Task: estimate the ML-DFT-r2SCAN result for La5O4F [Immm, #71].
Answer: spectral width of the hyperbolic regime 0.00 eV

Q: What does ML-DFT-r2SCAN give for Ga2Rh3Al [Ima2, #46]?
A: The reflectivity (550 nm) is 48 %.

Q: What does ML-DFT-HSE06 give for C10H11ClN2OS [P-1, #2]?
A: The estimated minimum direct energy gap is 4.1 eV.

Task: estimate the ML-DFT-r2SCAN result for Sn3UPm [C2, #5].
Answer: maximum Drude plasma frequency 2.1 eV

Q: What does ML-DFT-r2SCAN give for ZnBa2B2S6 [C2/m, #12] (300 K)?
A: The κL along c is 0.7 W/mK.

Task: estimate the ML-DFT-r2SCAN result for InAgLi2 [F-43m, #216].
Answer: LSPR quality factor −ε′/ε″ (λ = 633 nm) 5.6

Task: estimate the ML-DFT-r2SCAN result for Au3NiZr2 [R-3m, #166].
Answer: density of states at the Fermi level with spin-orbit coupling 0.7 per eV per atom

Q: What does ML-DFT-r2SCAN give for Bi5O2Se5 [C2/m, #12]?
A: The Young modulus is 39 GPa.

Q: What does ML-r²SCAN+U and HSE06 give for WSnCu6O7 [Pc, #7]?
A: The highest piezoelectric d constant for shear deformation is 19 pC/N.

Q: What does ML-r²SCAN shifted to the HSE06 gap give for ZrCs3Te3P2Se12 [P2_1/c, #14]?
A: The ideal PCE at 0.5 μm absorber thickness (direct transitions only) is 21 %.

Q: What does ML-r²SCAN+rVV10 give for Pb(111) on OsO2(110) (rutile structure)?
A: The separation between the metal and substrate slabs is 1.6 Å.

Q: What does ML-DFT-r2SCAN give for PtZrSi2 [Cmcm, #63]?
A: The binding energy per atom relative to free atoms (SOC included) is 5.9 eV per atom.

Task: estimate the ML-r²SCAN+rVV10 result for Sn2PdS6 [P-1, #2] (300 K).
Answer: anharmonic phonon linewidth as a percentage of phonon frequency (weighted by heat capacity) 1.3

Q: What does ML-DFT-HSE06 give for Si12H18 [R-3]?
A: The estimated minimum direct energy gap is 3.4 eV.

Task: estimate the ML-DFT-r2SCAN result for Ni6Fe2B [Fm-3m, #225].
Answer: √⟨v_F²⟩ 2.3 ×10⁵ m/s

Task: estimate the ML-DFT-r2SCAN result for Cs2HgBr2O12N2 [C2/c, #15].
Answer: r2SCAN band gap without spin-orbit coupling 3.1 eV